Estimates for ideal, clean interfaces

PtSi(011) [Pnma] covered by ZrGe(010) [Pnma]
functional: estimated r2SCAN+rVV10
ideal work of separation: 2.8 J/m^2

Pm-3m HoRh(111) on R-3 ZnGeO3(0001)
functional: estimated r2SCAN+rVV10
remark: this method failed a lab check: work of separation
ideal work of separation: 2.94 J/m^2

IrP3(100) [Im-3] covered by Ba2Nb5O9(001) [P4/mmm]
functional: estimated r2SCAN+rVV10
remark: this method failed a lab check: work of separation
ideal work of separation: 1.81 J/m^2

Ta2N(0001) [P-31m] covered by ZrRu(111) [Pm-3m]
functional: estimated r2SCAN+rVV10
ideal work of separation: 5 J/m^2

Cmcm SrSn(010) on I4/mmm Gd2BiO2(103)
functional: estimated r2SCAN+rVV10
ideal work of separation: 0.9 J/m^2

Pm-3m HoTl(110) on Cmc21 Gd3GaO6(110)
functional: estimated r2SCAN+rVV10
remark: this method failed a lab check: work of separation
ideal work of separation: 1.72 J/m^2

MnIr(112) [P4/mmm] covered by VN(100) [Fm-3m]
functional: estimated r2SCAN+rVV10
ideal work of separation: 2.79 J/m^2

Ti(0001)/TiO2-terminated SrTiO3(001) stack
functional: estimated r2SCAN+rVV10
remark: this method failed a lab check: a work of adhesion's change between two substrates
ideal work of separation: 3.26 J/m^2

Pnma Cs2S(001) on Pnma GdScO3(001)
functional: estimated r2SCAN+rVV10
ideal work of separation: 0.36 J/m^2

Pbcm CaNb2O4(010) on P21 HfZrO4(10-2) [ferroelectric hafnia (210)]
functional: estimated r2SCAN+rVV10
ideal work of separation: 1.76 J/m^2

Tl2PtCl6(100) [Fm-3m] covered by AlN(10-10) [P6_3mc]
functional: estimated r2SCAN+rVV10
ideal work of separation: 0.55 J/m^2

Rb2PtS2(011) [Immm] covered by SnS2(0001) [P-3m1]
functional: estimated r2SCAN+rVV10
ideal work of separation: 0.42 J/m^2